single-layer GaTe/Os (101̄0) interface
functional: ML-r2SCAN+rVV10 with HSE06 band edges
remark: this method failed a lab check
Ec − EF at the interface: 0.85 eV

monoclinic Sr₂SnO₄ (strontium tin oxide) in P2₁/c, Sr vacancy diffusion, ion charge: 2, path: the easiest
functional: ML-r2SCAN on a learned potential's paths
diffusion barrier: 1.54 eV